Estimated by a model fitted to DFT

## hexagonal BN, tungsten substitutional on boron next to a carbon substitutional on nitrogen
surrogate HSE06 hybrid DFT results
E_bind for (C_N-W_B) (q = -1) from C_N (q = -1) + W_B (q = 0) (energy cost of separating the pair): 0.93 eV

## GaN, yttrium substitutional on gallium next to a titanium substitutional on gallium
surrogate HSE06 hybrid DFT results
E_bind for (Ti_Ga-Y_Ga) (q = +1) from Ti_Ga (q = +1) + Y_Ga (q = 0) (energy cost of separating the pair): 0.17 eV

## monoclinic HfO2, lithium interstitial next to an yttrium substitutional on hafnium
ML-HSE06 hybrid DFT results
E_bind for (Y_Hf-Li_i) (q = +1) from Y_Hf (q = 0) + Li_i (q = +1) (energy cost of separating the pair): 0.13 eV

## corundum (Al2O3), vacancy on the aluminum sublattice next to a phosphorus substitutional on oxygen
ML-estimated HSE06 hybrid DFT results
E_bind for Fermi energy at the conduction band edge (energy cost of separating the pair): -0.44 eV

## 4H-SiC [P63mc], aluminum substitutional on silicon next to an aluminum substitutional on silicon
ML-HSE06 hybrid DFT results
E_bind for Fermi energy at mid-gap (energy cost of separating the pair): -0.52 eV

## monoclinic ZrO2, interstitial oxygen next to a manganese substitutional on zirconium
estimated HSE06 hybrid DFT results
E_bind for (Mn_Zr-O_i) (q = +3) from Mn_Zr (q = +1) + O_i (q = +2) (energy cost of separating the pair): -0.02 eV

## diamond cubic Si [Fd-3m], C on Si's site next to P on Si's site
surrogate HSE06 hybrid DFT results
E_bind for (C_Si-P_Si) (q = 0) from C_Si (q = 0) + P_Si (q = +1) + e⁻ (energy cost of separating the pair): -0.09 eV

## ordered Hf0.5Zr0.5O2 [Pc], zinc substitutional on hafnium next to an yttrium substitutional on hafnium, ordered alloy
ML-predicted HSE06 hybrid DFT results
E_bind for neutral defects (energy cost of separating the pair): 0.84 eV